Estimated by a model fitted to DFT

With ML-predicted r2SCAN+rVV10, we obtain for Im3̄m iron(110) covered by P2₁3 cobalt monosilicide (110) a work per unit area to separate the interface into two free surfaces of 3.91 J m-2.
With ML-predicted r2SCAN+rVV10, we obtain for Fm-3m Co2MnGe(100) on P-4m2 AlInP2(001) [zincblende (100)] (remark: this method failed a lab check: work of separation) a work per unit area to separate the interface into two free surfaces of 2.62 J m-2.
Calculations on Fm3̄m silver(111) covered by R3m nickel(II) sulfide (101̄1) with ML-predicted r2SCAN+rVV10 yield a work per unit area to separate the interface into two free surfaces of 1.29 J m-2.
Calculations on lithium(110) bonded to TaN-terminated ditantalum nitride (112̄1) with ML-predicted r2SCAN+rVV10 (remark: this method has passed no lab check, and failed one on pairs that react) yield a reversible work per unit area to separate the interface into two free surfaces of 2.24 J m-2.
With ML-predicted r2SCAN+rVV10, we obtain for I4₁/a calcium tungstate (001) covered by P4/mmm thallium tetrafluoroaluminate (001) a work per unit area to separate the interface into two free surfaces of 0.31 J m-2.
With ML-predicted r2SCAN+rVV10, we obtain for Fd3̄m bismuth ruthenate (111) covered by Pm3̄n niobium-tin(111) a work per unit area to separate the interface into two free surfaces of 4.12 J m-2.
Calculations on R3̄m potassium lanthanum sulfide (101̄1) covered by I4₁/amd tin(110) with ML-predicted r2SCAN+rVV10 (remark: this method failed a lab check: work of separation) yield a work per unit area to separate the interface into two free surfaces of 0.54 J m-2.
With ML-predicted r2SCAN+rVV10, we obtain for P6₃/mmc magnesium(0001) covered by P3̄m1 titanium ditelluride (0001) a work per unit area to separate the interface into two free surfaces of 0.75 J m-2.